Machine-learning estimates, not calculations

We ran ML-HSE06 hybrid DFT on N on O's site next to Te on O's site in monoclinic ZrO2 (space group P21/c) and found that its binding energy for N_O• + Te_O•• ⇌ (N_O-Te_O)••• (energy cost of separating the pair) is 2.03 eV.
When Feᵢ migration in α-quartz SiO₂ (space group #154) (q=+3) is calculated with estimated HSE06 hybrid DFT, the migration barrier is 0.3 eV.
When a defect pair of scandium on the silicon site and hydrogen on the carbon site in 4H-SiC is calculated with ML-HSE06 hybrid DFT, the binding energy for EF at midgap (energy cost of separating the pair) is 1.38 eV.
We ran ML-estimated HSE06 hybrid DFT on a defect pair of a hafnium vacancy defect and indium on the hafnium site in monoclinic HfO₂ (remark: shallow levels aren't counted) and found that its charge-state transition level (3-/-) referenced to the VBM is 2.12 eV.
When a defect pair of strontium on the hafnium site and indium on the hafnium site in ordered Hf₀.₅Zr₀.₅O₂ (space group #7) (ordered alloy) is calculated with ML-predicted HSE06 hybrid DFT (remark: shallow levels aren't counted), the charge-state transition level (0/+) referenced to the VBM is 0.61 eV.
We ran estimated r2SCAN meta-GGA on Beᵢ migration in garnet Y₃Al₅O₁₂ (space group #230) (q=+2) and found that its migration barrier is 0.86 eV.
When a defect pair of titanium on the gallium site and arsenic on the gallium site in beta-Ga₂O₃ is calculated with ML-HSE06 hybrid DFT (remark: shallow levels aren't counted), the charge-state transition level (0/+) referenced to the VBM is 3.65 eV.
When Si migration by the interstitial mechanism in BAs (space group F-43m) (zinc-blende, charge -1) is calculated with ML-predicted r2SCAN meta-GGA, the migration barrier is 1.33 eV.
We ran estimated HSE06 hybrid DFT on a defect pair of lithium in an interstitial position and copper on the indium site in bixbyite In₂O₃ (space group #206) and found that its binding energy for Cu_In′′ + Liᵢ• ⇌ (Cu_In-Liᵢ)′ (energy cost of separating the pair) is 1.39 eV.
When a defect pair of calcium on the tin site and silver on the tin site in rutile SnO₂ (space group #136) is calculated with ML-predicted HSE06 hybrid DFT, the binding energy for Ag_Sn× + Ca_Sn× ⇌ (Ag_Sn-Ca_Sn)× (energy cost of separating the pair) is 1.39 eV.
We ran ML-HSE06 hybrid DFT on a defect pair of iron in an interstitial position and chlorine in an interstitial position in Si and found that its binding energy for Clᵢ• + Feᵢ× ⇌ (Clᵢ-Feᵢ)• (energy cost of separating the pair) is 0.61 eV.
When a defect pair of lithium in an interstitial position and an arsenic antisite on the gallium site in GaAs is calculated with ML-estimated HSE06 hybrid DFT, the binding energy for EF at the CBM (energy cost of separating the pair) is 0.37 eV.